Q: What does ML-r²SCAN give for nickel disilicide on an In2AsP(001) substrate?
A: The interface energy is 0.9 J m⁻².

Task: estimate the ML-r²SCAN result for europium disilicide on an AlGaN2(10-10) substrate.
Answer: interface energy 0.9 J m⁻²

Task: estimate the ML-r²SCAN result for molybdenum phosphide on a germanium(111) substrate.
Answer: interface energy 1.3 J m⁻²

Task: estimate the ML-r²SCAN result for zirconium trialuminide on a cadmium sulfide (0001) substrate.
Answer: interface energy 0.2 J m⁻²

Q: What does ML-r²SCAN give for Ta3Au on an aluminum nitride (000-1) substrate?
A: The interface energy is 2.3 J m⁻².

Task: estimate the ML-r²SCAN result for CoAl on Ge(111).
Answer: interface energy 1.2 J m⁻²

Q: What does ML-r²SCAN give for AuCu on a silicon(111) substrate?
A: The interface energy is 0.6 J m⁻².

Q: What does ML-r²SCAN give for PdGa on a 4H-SiC(0001) substrate?
A: The interface energy is 1.8 J m⁻².